Machine-learning estimates, not calculations

cubic Y2O3 in Ia-3, interstitial Be paired with a Cl interstitial by ML-estimated HSE06 -> binding energy (positive if they attract) (Fermi level at the conduction band's bottom) 0.3 eV
orthorhombic Si2N2O, Ge_Si-Cu_i complex by surrogate HSE06 -> reaction energy gain for Ge_Si(0) + Cu_i(+1) → Ge_Si–Cu_i(+1) 0.23 eV
monoclinic HfO2, N substituting O and migrating via a O vacancy in the +1 charge state by estimated r2SCAN -> activation energy for migration 2.25 eV
theta-Al2O3 in C2/m, Sc on Al's site next to Sn on Al's site by surrogate HSE06 -> binding energy (positive if they attract) (Sc_Al(0) + Sn_Al(-1) → Sc_Al–Sn_Al(-1)) 0.28 eV
zincite (ZnO), Mn_Zn-Ni_i complex by surrogate HSE06 -> neutral-state association energy 0.43 eV
2H-WS2 in P63/mmc, first-neighbour pair formed by the Be_W substitutional defect and Re at a site normally held by W by ML-HSE06 -> equilibrium binding energy at the conduction band's bottom 0.67 eV
InGaZnO4 in P2/m, Al on Zn's site next to Sb on In's site, an ordered alloy by surrogate HSE06 -> binding energy at E_F = mid-gap -0.6 eV
low quartz (SiO2), Hf_Si-Te_O complex by ML-HSE06 (remark: shallow levels aren't counted) -> ε(-1/-2) referenced to the valence band edge 7.52 eV
4H-SiC in P63mc, nearest-neighbor pair of a potassium interstitial and a C_Si substitution by ML-estimated HSE06 -> association energy for C_Si(0) + K_i(+1) → C_Si–K_i(+1) 0.42 eV
CuAu-type InGaAs2, Lu on In's site next to Mn on In's site, an ordered alloy by ML-estimated HSE06 -> binding energy (positive if they attract) (Lu_In(0) + Mn_In(0) → Lu_In–Mn_In(0)) 0.04 eV
SiGe, ordered as zinc blende (the real alloy is random), one N atom in place of a host Ge atom as a nearest neighbour of the Ni_i defect by ML-HSE06 (remark: shallow levels aren't counted) -> +1/0 level, VBM-referenced 0.14 eV
rutile TiO2, single C interstitial with the Cu_i defect as its nearest neighbour by ML-HSE06 (remark: shallow levels aren't counted) -> position of the +2/+1 level above the VBM 2.48 eV
diamond cubic Si, Se at a Si site beside Ag in place of one Si atom by ML-predicted HSE06 -> binding energy (positive if they attract) (Fermi level at the valence band's top) 1.08 eV
wurtzite GaN, F occupying one N site next to Sn on the Ga sublattice by estimated HSE06 -> binding energy (positive if they attract) (F_N(0) + Sn_Ga(+1) → F_N–Sn_Ga(+1)) 1.11 eV
CdTe, Si on interstitial sites in the +2 charge state, zinc-blende by ML-predicted r2SCAN -> hopping barrier for long-range diffusion 0.69 eV
Hf0.5Zr0.5O2 in hafnia's polar orthorhombic form, with Hf and Zr in alternate (001) planes, complex of barium on the hafnium site and a Mg_Zr substitution by ML-estimated HSE06 (remark: shallow levels aren't counted) -> ε(-2/-4) referenced to the valence band edge 2.21 eV
A-type La2O3, Al on La's site next to Cd on La's site by surrogate HSE06 (remark: shallow levels aren't counted) -> position of the 0/-1 level above the VBM 0.88 eV
zinc-blende GaP, germanium on the gallium site next to a tellurium atom occupying a phosphorus site by ML-predicted HSE06 -> binding energy (positive if they attract) (Fermi level at the conduction band's bottom) -0.12 eV
Ge, Ag on the Ge site paired with a Ge vacancy, q = 0, diamond-cubic by estimated r2SCAN -> long-range migration barrier 0.98 eV
rhombohedral perovskite LaAlO3, Ge_Al-Co_i pair by ML-HSE06 -> pair binding energy (Ge_Al(0) + Co_i(-1) + e⁻ → Ge_Al–Co_i(-2)) 0.49 eV
diamond, nearest-neighbor pair of a P atom occupying a C site and Cl on the C site by surrogate HSE06 -> binding energy of the complex formed via Cl_C(-1) + P_C(+1) → Cl_C–P_C(0) 1.93 eV
BAs in F-43m, +2 state of Mn_int, zinc-blende by ML-r2SCAN -> migration energy 1.52 eV
rhombohedral LiTaO3, +2 state of the interstitial Pt atom by ML-estimated HSE06 -> activation energy for migration 2.01 eV
litharge-type SnO, Ta interstitial in the +3 charge state by surrogate HSE06 -> rate-limiting migration barrier 1.22 eV